{"compound": "YCu2", "space_group": "P-3m1", "method": "ML-DFT (r2SCAN)", "plasma frequency [eV]": 4.9}
{"compound": "nickel germanide (Ni5Ge3)", "space_group": "No. 140", "method": "ML-r²SCAN, from the Fermi surface", "average Drude plasma frequency [eV]": 3.3}
{"compound": "Sc-Ni-Rh-Ga compound ScNiRhGa2", "space_group": "No. 129", "method": "ML-DFT (r2SCAN)", "plasma frequency [eV]": 4.2}
{"compound": "Sc4BiSbP2", "space_group": "No. 187", "method": "ML-DFT (r2SCAN)", "plasma frequency [eV]": 2.9}